Surrogate-model predictions

ML-estimated HSE06 run on A-lanthanum sesquioxide, phosphorus atom occupying an oxygen lattice site neighboring interstitial vanadium finished: pairing energy (energy released on pairing) for P(O) (q = +3) + vanadiumᵢ (q = +3) ⇌ (P(O)–vanadiumᵢ) (q = +6) = -0.52 eV
ML-HSE06 run on InGaZnO4 (P2/m), N_O-Zr_Ga complex, an ordered alloy finished: binding energy at E_F = the conduction band's bottom = 0.57 eV